Calculated results with some random noise added

Crystal; Space group; Case; Method; Remark; Result
HfZrO4; Pc; C substituting for O immediately neighbouring Sc substituting for Hf, an ordered alloy; approximate HSE06; -; association energy for C_O(+3) + Sc_Hf(-1) → C_O–Sc_Hf(+2) 1.12 eV
bixbyite Y2O3; -; Ge on Y's site next to interstitial H; approximate HSE06; -; E(+2/0) − E_VBM 3.27 eV
β-Ga2O3; C2/m; chlorine at an oxygen site paired with chlorine at an oxygen site; approximate HSE06; -; pair binding energy for a Fermi level at mid-gap -0.07 eV
polar orthorhombic HfO2; -; complex of Si on the Hf site and an O atom at an interstitial site; approximate HSE06; -; ε(0/-2) measured down from the conduction band edge 4.15 eV
rhombohedral LaAlO3; -; S(i) carrying total charge -2; approximate HSE06; -; diffusion barrier (in all three dimensions) 2.15 eV
α-quartz SiO2; -; complex of B replacing a Si atom and P replacing a Si atom; approximate HSE06; -; fixed-charge binding energy (q = +1) 0.7 eV
GaN; P63mc; +2 state of the interstitial Ca atom, wurtzite; approximate r2SCAN; -; migration barrier (within the (0 0 1) plane) 1.24 eV
MgO; Fm-3m; single Ti atom replacing Mg and a vacant O site side by side; approximate HSE06; -; ε(+3/+2) referenced to the valence band edge 2.3 eV
In2O3; Ia-3; vacancy-mediated Zn_In (V_In partner) in charge state -4, bixbyite; approximate r2SCAN; The guest and the vacancy have formal charges of one sign, so they may repel, and be kept together only by the definition; activation energy for migration (in all three dimensions) 2.15 eV
zircon, ZrSiO4; -; C interstitial with charge +4; approximate r2SCAN; -; energy barrier for diffusion (excluding formation) (along [0 0 1]) 2.1 eV
4H-CSi; -; complex formed by vanadium replacing Si and a Si-on-C antisite defect; approximate hybrid DFT (HSE06); -; binding energy (positive if they attract) (Si_C(0) + vanadium_Si(+1) → Si_C–vanadium_Si(+1)) 1 eV
zinc-blende InP; F-43m; nearest-neighbor pair of Si in place of one In atom and S in place of one P atom; approximate HSE06; at or just beyond a band edge in HSE06; energy of the +1/0 transition above the valence band top 1.28 eV
zinc-blende ZnSe; -; single Se vacancy with a vacancy left by a missing Se atom as its nearest neighbour; approximate HSE06; -; complex binding energy for total charge +4 -1.64 eV
CuAu-I ordered InGaAs2; P-4m2; Te on As's site next to a vacancy of As, an ordered alloy; approximate HSE06; -; binding energy (positive if they attract) (Fermi level at mid-gap) 0.15 eV
diamond; -; Mg_C-O_C pair; approximate HSE06; -; transition level for 0/-1 relative to the VBM 2.46 eV
CdTe; F-43m; Na migration by the interstitial mechanism, zinc-blende, charge +1; approximate HSE06; -; migration barrier (in all three dimensions) 0.34 eV
monoclinic ZrO2; -; C on O's site next to Y on Zr's site; approximate HSE06; -; energy released by the reaction C_O(+1) + Y_Zr(-1) → C_O–Y_Zr(0) 0.91 eV
InGaZnO4; P2/m; single Sn atom replacing In as a nearest neighbour of a single Zn vacancy, an ordered alloy; approximate HSE06; Sn_In–v_Zn can rearrange into a lower defect; stabilization energy of the pair in Sn_In(+1) + v_Zn(-2) → Sn_In–v_Zn(-1) 0.71 eV
orthorhombic Si2N2O; -; substitutional C on the N site and a single B atom replacing Si on neighbouring sites; approximate HSE06; B_Si–C_N can rearrange into a lower defect; charge-neutral pair binding energy 0.69 eV
wurtzite AlN; -; V_Al defect with Ca on the Al sublattice as its nearest neighbour; approximate HSE06; "the host may rearrange around Ca_Al–v_Al(-1); Ca_Al–v_Al can rearrange into a lower defect; v_Al can rearrange into a lower defect"; reaction energy gain for Ca_Al(-1) + v_Al(0) → Ca_Al–v_Al(-1) 0.74 eV
MoS2; -; Si(i) in the 0 charge state, bulk 2H; approximate HSE06; -; hopping barrier for long-range diffusion (within the (0 0 1) plane) 0.01 eV
wurtzite ZnO; -; N occupying one O site immediately neighbouring the Ag-on-Zn substitution; approximate HSE06; -; binding energy with pair and constituents neutral 1.2 eV
alpha-Al2O3; -; complex of yttrium substituting for aluminum and zinc replacing an aluminum atom; approximate HSE06; -; neutral binding energy 0.32 eV
SnO2; P42/mnm; Fe migration by the interstitial mechanism, rutile, charge +3, unpaired electrons: 5; approximate r2SCAN; -; kinetic barrier to long-range diffusion (along [0 0 1]) 0.08 eV
GeO2; P42/mnm; Br migration by the interstitial mechanism, rutile, charge +1; approximate r2SCAN; -; long-range migration barrier (along [0 0 1]) 0.24 eV
garnet Y3Al5O12; -; Cl_O–V_O complex, q = +3; approximate HSE06; -; migration barrier (in all three dimensions) 2.1 eV
hexagonal La2O3; P-3m1; complex of Zr occupying one La site and F substituting for O at nearest-neighbour separation; approximate HSE06; a level of F_O–Zr_La(-2) may be missing; thermodynamic charge transition level (-1/-2) from the valence band 4.6 eV
fluorite CaF2; -; Y on the Ca site; approximate HSE06; the host may rearrange around Y_Ca(-1); ε(+1/-1) − E_V 9.11 eV
cubic Sc2O3; Ia-3; N occupying one O site with Zr occupying one Sc site as its nearest neighbour; approximate HSE06; -; thermodynamic charge transition level (+2/+1) from the valence band 1.94 eV
zinc-blende GaAs; -; 1NN complex of the Be-on-Ga substitution with one Mg atom in place of a host Ga atom; approximate HSE06; -; energy lowering upon pairing, Be_Ga(-1) + Mg_Ga(-1) → Be_Ga–Mg_Ga(-2) -0.27 eV
SiGe, ordered as zinc blende (the real alloy is random); -; silicon vacancy; approximate HSE06; -; charge transition level (+1/0) below the conduction band minimum 0.76 eV
NiSi; -; interstitial He, orthorhombic; approximate r2SCAN; -; diffusion barrier (along [0 1 0]) 0.25 eV